ML-r2SCAN+rVV10 with HSE06 band edges predicts that C2/m TaAs2(20-1) on I-42d ZnCN2(110) (remark: this method failed a lab check) has a p-type Schottky barrier height of 2.03 eV. ML-DFT-r2SCAN gives Ho3GaO6 (Cmc21) (remark: 4f levels left out) a predicted Eg^dir (with SOC) of 4.42 eV. ML-r2SCAN+rVV10 predicts that monoclinic HfZrO4(001) [ferroelectric hafnia (100)] on a NaCl-type LiI(110) substrate has a shortest interfacial contact distance of 1.89 Å. ML-DFT-r2SCAN gives Ca3Al2 (P42/mnm) an absorptive part of the interband relative permittivity at 0.75 eV of 47.0. ML-DFT-r2SCAN predicts that Y2MgAl3 (Cm) has a mass per unit volume of 3.53 g/cm³. ML-r2SCAN+rVV10 gives C6H9NO6 (Cc) (absolute temperature 300 K) a LTC along the c-axis of 1.45 W/(m K). ML-r2SCAN+rVV10 predicts that CsHgCuTe (F-43m) has a m*_DOS,h of 2.82 m_0. ML-r2SCAN+rVV10 gives the Sn-terminated CaSnO3(010)–Ir(111) interface (remark: this method failed a lab check) a work of adhesion (lesser of the work of separation and twice the metal surface energy) of 2.18 J m-2. ML-r2SCAN+rVV10 gives AgGeSbBr6 (P312) an electron effective mass in the ab plane of 0.48 m_0. ML-r2SCAN+rVV10 gives Cu2Ag2Se3 (I213) an average volume per atom of 19.8 Å³/atom. ML-r2SCAN + SOC gives Cu2HfTe3 (C2/m) a valence-band spin-splitting constant of 0.0000 eV Å. ML-r2SCAN+U gives Mg10Cu5Bi4O21 (C2/c) a maximum atomic magnetic moment μ_max of 0.66 Bohr magnetons.